# Estimates from a network trained on simulations

[ML-r2SCAN+rVV10] MgSiP₂(110) surface (No. 122): ionization potential = 5.8 eV
[ML-DFT-r2SCAN] Rb₂TeO₃(32̄1̄1) surface (No. 147): ionization potential = 4.7 eV